Machine-learning estimates, not calculations

crystal  case  functional  remark  ε(+1/+3) − Ev [eV]
hexagonal BN  pair made of H in an interstitial position and a Nb atom occupying a B lattice site (H_i–Nb_B)  ML-predicted HSE06  shallow levels aren't counted  0.55